Rough figures, taken from calculations and perturbed at random

At the approximate DFT-HSE06 level, a complex of an oxygen vacancy and an oxygen vacancy in A-La2O3 shows an E(0/-1) - E_VBM of 5.17 eV.
According to approximate DFT-r2SCAN, vacancy-mediated molybdenum diffusion on the titanium sublattice in rock-salt TiN in Fm-3m, cubic (remark: The test that the top is a first-order saddle didn't settle) has an E_m (3D) of 4.21 eV.
At the approximate DFT-HSE06 level, F on O's site next to interstitial H in HfSiO4 in I41/amd (remark: the host may rearrange around F_O–H_i(-2); the host may rearrange around F_O(-1)) shows a binding energy E_b (positive means attraction) for F_O (q = -1) + H_i (q = -1) → (F_O–H_i) (q = -2) of -0.35 eV.
At the approximate DFT-HSE06 level, Al on Ga's site next to Hf on Ga's site in beta-Ga2O3 in C2/m shows a binding energy E_b (positive means attraction) for Al_Ga (q = 0) + Hf_Ga (q = +1) → (Al_Ga–Hf_Ga) (q = +1) of -0.06 eV.
At the approximate DFT-HSE06 level, a complex of substitutional copper on the gallium site and substitutional magnesium on the gallium site in zinc-blende GaAs in F-43m, cubic shows a binding energy E_b (positive means attraction) for Cu_Ga (q = -1) + Mg_Ga (q = -1) → (Cu_Ga–Mg_Ga) (q = -2) of 0.03 eV.
At the approximate DFT-r2SCAN level, Al migration by the interstitial mechanism in Y2O3 in Ia-3 (bixbyite, charge +1) shows an E_m (3D) of 0.77 eV.
According to approximate DFT-r2SCAN, diffusion of interstitial gallium in diamond-cubic Ge in Fd-3m, cubic (singly positive) has an E_m (3D) of 0.59 eV.
According to approximate DFT-HSE06, a complex of substitutional beryllium on the indium site and substitutional silicon on the indium site in zinc-blende InP in F-43m, cubic has a binding energy E_b (positive means attraction) for neutral pair from neutral constituents of 1.82 eV.
At the approximate DFT-HSE06 level, C on N's site next to O on N's site in h-BN in P63/mmc (remark: at or just beyond a band edge in HSE06) shows an E(0/-1) - E_VBM of 6.2 eV.
According to approximate DFT-HSE06, a complex of substitutional fluorine on the oxygen site and an oxygen vacancy in monoclinic HfO2 has an E(0/-1) - E_VBM of 5.35 eV.
At the approximate DFT-HSE06 level, a complex of substitutional tin on the silicon site and a silicon vacancy in alpha-quartz SiO2 (remark: Sn_Si–v_Si(0) may not be converged; Sn_Si–v_Si(-1) can rearrange into a lower defect; Sn_Si–v_Si can rearrange into a lower defect) shows an E(0/-1) - E_VBM of 3.46 eV.
According to approximate DFT-HSE06, a complex of substitutional carbon on the aluminum site and substitutional yttrium on the aluminum site in α-Al2O3 (remark: C_Al–Y_Al(-4) has rearranged away from the named sites; the host may rearrange around C_Al–Y_Al(-4); C_Al–Y_Al(-5) can rearrange into a lower defect; C_Al–Y_Al(-5) has rearranged away from the named sites; the host may rearrange around C_Al–Y_Al(-5); C_Al–Y_Al(-5) may not be converged) has an E(-4/-5) - E_VBM of 6.94 eV.
According to approximate DFT-HSE06, a complex of substitutional carbon on the oxygen site and substitutional silicon on the zirconium site in monoclinic ZrO2 in P21/c, monoclinic has an E(+3/+2) - E_VBM of 3.13 eV.
According to approximate DFT-HSE06, a complex of a germanium vacancy and an oxygen vacancy in rutile GeO2 in P42/mnm, tetragonal (remark: v_Ge–v_O can rearrange into a lower defect; v_Ge(-4) may not be converged; v_Ge can rearrange into a lower defect) has a binding energy E_b (positive means attraction) for V_Ge (q = -4) + V_O (q = +2) → (V_Ge–V_O) (q = -2) of 4.72 eV.
At the approximate DFT-HSE06 level, Li on Ga's site next to P on N's site in wurtzite GaN in P63mc (remark: Li_Ga–P_N(+4) can rearrange into a lower defect; Li_Ga–P_N(+4) has rearranged away from the named sites; Li_Ga–P_N can rearrange into a lower defect) shows a binding energy E_b (positive means attraction) for Li_Ga (q = +1) + P_N (q = +1) + 2 h⁺ → (Li_Ga–P_N) (q = +4) of 4.15 eV.
At the approximate DFT-HSE06 level, C on S's site next to Ti on Mo's site in 2H-MoS2 in P63/mmc shows a binding energy E_b (positive means attraction) for C_S (q = 0) + Ti_Mo (q = 0) → (C_S–Ti_Mo) (q = 0) of -0.16 eV.